Crystal & Space group & Theory & Electron effective mass in the ab plane [m0] \\
\hline
Y(OH)$_{3}$ & P6$_{3}$/m & ML-r2SCAN & 0.69 \\
LiInSiSe4 & I-4 & ML-r2SCAN+rVV10 & 0.31 \\